Estimates for ideal, clean interfaces

Within estimated r2SCAN+rVV10, Ti2GaN(10-10) (P6_3/mmc) on a TiAl3(001) (I4/mmm) substrate is found to have a work of separation of 2.06 J m-2. FeSi(110) (P2_13) on an InSb(110) (F-43m) substrate was studied in estimated r2SCAN+rVV10, where its work of separation equals 2 J m-2. V3B4(112) (Immm) on a TiSi2(001) (Fddd) substrate was studied in estimated r2SCAN+rVV10, where its work of separation equals 3.89 J m-2. Within estimated r2SCAN+rVV10, K(110) (Im-3m) on an YNiBi(110) (F-43m) substrate (remark: this method failed a lab check: work of separation) is found to have a work of separation of 0.76 J m-2. Ir(111) (Fm-3m) on a FeNi3(110) (Pm-3m) substrate was studied in estimated r2SCAN+rVV10, where its work of separation equals 4.68 J m-2. Within estimated r2SCAN+rVV10, Nb3B2(100) (P4/mbm) on an Yb(111) (Fm-3m) substrate is found to have a work of separation of 2.33 J m-2. P63/mmc Ti2GaN(0001) on I4/mmm Y2BiO2(103) was studied in estimated r2SCAN+rVV10, where its work of separation equals 2.69 J m-2. YB6(110) (Pm-3m) on a ZrO2(110) (Fm-3m) substrate was studied in estimated r2SCAN+rVV10 (remark: this method failed a lab check: work of separation), where its work of separation equals 1.59 J m-2. MoB2(10−14) (rhombohedral MoB2 structure) with a TiN(001) overlayer was studied in estimated r2SCAN+rVV10 (remark: this method has passed no lab check, and failed one on pairs that react), where its work of separation equals 2.09 J m-2. B-ended VB2(0001) (aluminium diboride structure) with a Cu3Au(111) overlayer was studied in estimated r2SCAN+rVV10 (remark: this method has passed no lab check, and failed one on pairs that react), where its work of separation equals 3.17 J m-2. Within estimated r2SCAN+rVV10, TiSi(110) (Pnma) on a BeSe(110) (F-43m) substrate (remark: this method failed a lab check: work of separation) is found to have a work of separation of 1.04 J m-2. B-ended TaB2(0001) (aluminium diboride structure) with a Pb(001) overlayer was studied in estimated r2SCAN+rVV10 (remark: this method has passed no lab check, and failed one on pairs that react), where its work of separation equals 1.29 J m-2.